# ML estimates for possibly hypothetical materials

| Formula | Symmetry | Method | Hole mass [mₑ] |
|---|---|---|---|
| Y₂CdSe₄ | Fd-3m, #227 | ML-r2SCAN+rVV10 | 0.83 |
| K₇GeAs₃Se₇S₃ | P-1, #2 | ML-r2SCAN+rVV10 | 6.4 |
| Li2NaInH6 | Fm-3m | ML-r²SCAN | 0.61 |
| Cs₂BaPb₂S₄ | C2/m, #12 | ML-r2SCAN+rVV10 | 1.18 |